Machine-learning estimates, not calculations

Fe (110)/NbSi2 (11−21); ML-estimated r2SCAN+rVV10 (remark: this method has passed no lab check, and failed one on pairs that react); interface separation energy 4.06 J/m^2
Re(0001) on VN(110) (rock salt structure); ML-estimated r2SCAN+rVV10 (remark: this method has passed no lab check, and failed one on pairs that react); interface separation energy 3.94 J/m^2
CaCd2Sb2 (01-11) covered by SiO2 (101) (I-42d); ML-estimated r2SCAN+rVV10; work of separation per unit area 2.11 J/m^2
Pm-3m VIr3(100) on P21/m TiS3(001); ML-estimated r2SCAN+rVV10 (remark: this method failed a lab check: work of separation); work of separation per unit area 2.66 J/m^2
Mo5Si3 (110) covered by YZn (100); ML-estimated r2SCAN+rVV10; work of separation per unit area 3.38 J/m^2
LiAlSi (110) covered by Nd2O2Te (103); ML-estimated r2SCAN+rVV10; work of separation per unit area 0.97 J/m^2
PbSe (100) covered by Ti2GaC (0001); ML-estimated r2SCAN+rVV10 (remark: this method failed a lab check: work of separation); work of separation per unit area 3.15 J/m^2
CuInS2 (103) covered by SnWO4 (010); ML-estimated r2SCAN+rVV10; work of separation per unit area 0.41 J/m^2
Bi2O3 (010) covered by ZrSi2 (021); ML-estimated r2SCAN+rVV10 (remark: this method failed a lab check: work of separation); work of separation per unit area 0.84 J/m^2
Cu2GeTe3 (101) covered by PdTe (0001); ML-estimated r2SCAN+rVV10; work of separation per unit area 1.43 J/m^2
PdCoO2 (0001) covered by ScGe (001); ML-estimated r2SCAN+rVV10; work of separation per unit area 4.37 J/m^2
Pm-3m ZrRh3(110) on P43212 Cu2S(100); ML-estimated r2SCAN+rVV10 (remark: this method failed a lab check: work of separation); work of separation per unit area 2.36 J/m^2
Pm-3m PbTiO3(110) on F-43m SiC(110); ML-estimated r2SCAN+rVV10; work of separation per unit area 3.13 J/m^2
SrCaSi (100) covered by Al4CO4 (110); ML-estimated r2SCAN+rVV10; work of separation per unit area 1.68 J/m^2
MoSe2 (0001) covered by Ba3As2O8 (0001); ML-estimated r2SCAN+rVV10; work of separation per unit area 0.3 J/m^2
Ir (111)/MgF2 (110); ML-estimated r2SCAN+rVV10 (remark: this method failed a lab check: a work of adhesion's change between two substrates); interface separation energy 0.59 J/m^2
Ge2ON2 (110) covered by SnO (001); ML-estimated r2SCAN+rVV10; work of separation per unit area 0.98 J/m^2
LaNi2 (111) covered by hexagonal Co (10-11); ML-estimated r2SCAN+rVV10; work of separation per unit area 3.14 J/m^2
Na (111) covered by TaN (10-10) (P-62m); ML-estimated r2SCAN+rVV10; work of separation per unit area 1.91 J/m^2
Er2O2Se (01-11) covered by PdCu3 (110); ML-estimated r2SCAN+rVV10 (remark: this method failed a lab check: work of separation); work of separation per unit area 1.37 J/m^2
CdCN2 (01-12) covered by LaMg (100); ML-estimated r2SCAN+rVV10 (remark: this method failed a lab check: work of separation); work of separation per unit area 1.79 J/m^2
Fm-3m YB12(111) on I4/mcm Ir3Si(101); ML-estimated r2SCAN+rVV10; work of separation per unit area 5.31 J/m^2
Zr (0001) covered by TiTc (111); ML-estimated r2SCAN+rVV10; work of separation per unit area 4.73 J/m^2
Sc2Si2O7 (110) covered by W2B (101); ML-estimated r2SCAN+rVV10 (remark: this method failed a lab check: work of separation); work of separation per unit area 1.46 J/m^2